Machine-learning estimates, not calculations

Formula & Space group & System & Method & Pair binding energy for B$_{\mathrm{Zr}}^{1-}$ + Sn$_{\mathrm{Zr}}^{2-}$ -> (B$_{\mathrm{Zr}}$-Sn$_{\mathrm{Zr}}$)$^{3-}$ (energy cost of separating the pair) [eV] \\
\hline
monoclinic zirconia & P2$_{1}$/c, No. 14 & substitutional B impurity at the Zr site neighboring a substitutional Sn impurity at the Zr site & surrogate HSE06 & 0.47 \\